Output of a DFT surrogate for possibly hypothetical materials.

crystal  method  remark  work of separation [J/m²]
RuSb₂(010) (Pnnm)/W₅Si₃(101) (I4/mcm) junction  ML-r2SCAN+rVV10  this method failed a lab check  2.53
Bi₂Ti₄O₁₁(201) (C2/c)/ZnGeAs₂(100) (I4̄2d) junction  ML-r2SCAN+rVV10  this method failed a lab check  0.68
AuI(001) (P4₂/ncm)/GaAs(111)A (F4̄3m) junction, fit 3  ML-r2SCAN+rVV10  this method failed a lab check  0.29
Fm-3m K2S(111) on R-3m KNdTe2(10-14)  ML-r2SCAN+rVV10  this method failed a lab check  0.36
YScO₃(001) (Pnma)/InSe(0001) (R3m) junction, fit 2  ML-r2SCAN+rVV10  this method failed a lab check  0.35
TaO₂(110) (P4₂/mnm)/Hf₂Ge(101) (I4/mcm) junction  ML-r2SCAN+rVV10  this method failed a lab check  2.50
ErAuSn(110) (F4̄3m)/SmSF(001) (P4/nmm) junction  ML-r2SCAN+rVV10  this method failed a lab check  1.08
KF(100) (Fm3̄m)/Ag₂BaSnS₄(001) (I222) junction  ML-r2SCAN+rVV10  this method failed a lab check  0.22
P4/mmm MnPt(001) on R-3m AgScO2(0001)  ML-r2SCAN+rVV10  this method failed a lab check  2.30
KZnF₃(100) (Pm3̄m)/MoTe₂(0001) (P6₃/mmc) junction  ML-r2SCAN+rVV10  this method failed a lab check  0.45
AcH₂(110) (Fm3̄m)/CuAl(001) (C2/m) junction  ML-r2SCAN+rVV10  this method failed a lab check  2.13
Fm-3m LaP(100) on F-43m BN(110)  ML-r2SCAN+rVV10  this method failed a lab check  0.53
InP(100) (F4̄3m)/Ag₃Sn(100) (Pmmn) junction  ML-r2SCAN+rVV10  this method failed a lab check  1.43
SrSi₆N₈(100) (Imm2)/MoO₃(100) (Pnma) junction  ML-r2SCAN+rVV10  this method failed a lab check  1.29
Re(101̄0) (P6₃/mmc)/InSe(0001) (R3m) junction  ML-r2SCAN+rVV10  this method failed a lab check  1.55
Os(0001) (P6₃/mmc)/HfSiS(001) (P4/nmm) junction  ML-r2SCAN+rVV10  this method failed a lab check  1.94